Surrogate-model predictions

film of Nb₃Au (111) on BaMg₂P₂ (0001) | ML-estimated r²SCAN+rVV10 (remark: this method failed a lab check: work of separation) | work of separation per unit area: 2.52 J/m^2
film of titanium nitride (100) on LaAsTe (101) | ML-estimated r²SCAN+rVV10 (remark: this method failed a lab check: work of separation) | work of separation per unit area: 0.72 J/m^2
film of Ti₂GaN (0001) on dysprosium (101̄0) | ML-estimated r²SCAN+rVV10 | work of separation per unit area: 2.89 J/m^2
lithium (110)/tungsten disilicide (110) interface | ML-estimated r²SCAN+rVV10 (remark: this method has passed no lab check, and failed one on pairs that react) | interface separation energy: 1.98 J/m^2
film of zirconium trisulfide (001) on iridium trifluoride (101̄4) | ML-estimated r²SCAN+rVV10 | work of separation per unit area: 1.6 J/m^2
P63/mmc Mg(10-11) on Fm-3m Pd(100) | ML-estimated r²SCAN+rVV10 | work of separation per unit area: 3.86 J/m^2
film of scandium antimonide (100) on NdCd (100) | ML-estimated r²SCAN+rVV10 | work of separation per unit area: 1.59 J/m^2
film of LiAlSi (110) on tetragonal germanium dioxide (110) | ML-estimated r²SCAN+rVV10 | work of separation per unit area: 1.31 J/m^2
Al(001) on SrSnO3(001) (orthorhombic perovskite structure) | ML-estimated r²SCAN+rVV10 (remark: this method failed a lab check: a work of adhesion's change between two substrates) | interface separation energy: 2.47 J/m^2
Pnma PdGe(011) on P6/mmm MgB2(10-11) | ML-estimated r²SCAN+rVV10 | work of separation per unit area: 2 J/m^2
film of TaRu (111) on BaCu₂S₂ (100) | ML-estimated r²SCAN+rVV10 (remark: this method failed a lab check: work of separation) | work of separation per unit area: 3.39 J/m^2
Pnma IrGe(001) on Immm Ti3B4(001) | ML-estimated r²SCAN+rVV10 | work of separation per unit area: 3.91 J/m^2
film of titanium monoselenide (101̄0) on Pt₂Ge₃ (201) | ML-estimated r²SCAN+rVV10 | work of separation per unit area: 1.45 J/m^2
film of cadmium (101̄0) on nickel monosilicide (011) | ML-estimated r²SCAN+rVV10 | work of separation per unit area: 1.86 J/m^2
film of magnesium (101̄0) on TiAlN₂ (001) [rock salt (100)] | ML-estimated r²SCAN+rVV10 | work of separation per unit area: 1.27 J/m^2
P63/mmc Ti2GaN(0001) on Immm Na2PtO2(011) | ML-estimated r²SCAN+rVV10 (remark: this method failed a lab check: work of separation) | work of separation per unit area: 0.89 J/m^2
film of palladium diarsenide (100) on trinickel phosphide (100) | ML-estimated r²SCAN+rVV10 | work of separation per unit area: 2.48 J/m^2
I-4 Ti3Ge(101) on Fm-3m Ar(111) | ML-estimated r²SCAN+rVV10 (remark: this method failed a lab check: work of separation) | work of separation per unit area: 0.17 J/m^2
film of titanium hydride (101) on KPrTe₂ (0001) | ML-estimated r²SCAN+rVV10 (remark: this method failed a lab check: work of separation) | work of separation per unit area: 0.28 J/m^2
P-6m2 LiPd(0001) on Pnma Ru2Si(100) | ML-estimated r²SCAN+rVV10 | work of separation per unit area: 3.31 J/m^2
Fd-3m YIr2(100) on I4/mmm MoSi2(001) | ML-estimated r²SCAN+rVV10 | work of separation per unit area: 4.09 J/m^2
film of NbAu₂ (101̄1) on cobalt distannide (101) | ML-estimated r²SCAN+rVV10 | work of separation per unit area: 2.21 J/m^2
film of fcc cobalt (111) on V₆C₅ (0001) | ML-estimated r²SCAN+rVV10 | work of separation per unit area: 5.02 J/m^2
film of δ-NbN (100) on RbNdS₂ (101̄1) | ML-estimated r²SCAN+rVV10 (remark: this method failed a lab check: work of separation) | work of separation per unit area: 0.47 J/m^2